Machine-learning estimates, not calculations

formula; method; remark; work of separation W_sep [J m-2]
hexagonal AlN(10-10) covered by cubic C(100); estimated r2SCAN+rVV10; -; 3.08
Ir(001) on TiC(110) (rock salt structure); estimated r2SCAN+rVV10; this method has passed no lab check, and failed one on pairs that react; 5.67
hexagonal Ba4Ta2O9(10-10) covered by bcc W(100); estimated r2SCAN+rVV10; this method failed a lab check: work of separation; 0.89
rhombohedral MgAl2Se4(0001) covered by orthorhombic HfTe5(010); estimated r2SCAN+rVV10; this method failed a lab check: work of separation; 0.2
β-YSF(0001) covered by orthorhombic Ru5Si3(010); estimated r2SCAN+rVV10; this method failed a lab check: work of separation; 0.77
Au(001) on Sr-ended SrHfO3(010) (orthorhombic perovskite structure); estimated r2SCAN+rVV10; this method failed a lab check: a work of adhesion's change between two substrates; 0.91
rhombohedral Ni3Se2(10-11) covered by cubic FeRh(110); estimated r2SCAN+rVV10; -; 2.27
hexagonal CuScO2(10-10) covered by cubic CoSi2(111); estimated r2SCAN+rVV10; this method failed a lab check: work of separation; 1.13
monoclinic Ba2ZnO3(010) covered by cubic YPt3(110); estimated r2SCAN+rVV10; this method failed a lab check: work of separation; 1.11
cubic InAs(100) covered by tetragonal GeO2(100); estimated r2SCAN+rVV10; -; 0.66
rhombohedral Al2O3(01-12) covered by tetragonal Ti5Se4(110); estimated r2SCAN+rVV10; this method failed a lab check: work of separation; 0.88
marcasite-type CuSe2(001) covered by cubic LaPd3(111); estimated r2SCAN+rVV10; -; 2.22
Fm-3m Co2MnGa(111) on R3m Sb2TeSe2(0001); estimated r2SCAN+rVV10; this method failed a lab check: work of separation; 1.79
hexagonal ZnS(0001)A covered by cubic Nb3Pt(111); estimated r2SCAN+rVV10; this method failed a lab check: work of separation; 2.7
cubic AlAs(100) covered by hexagonal KSnAs(10-10); estimated r2SCAN+rVV10; -; 0.83
tetragonal TaO2(110) covered by cubic LaMg(110); estimated r2SCAN+rVV10; -; 2.13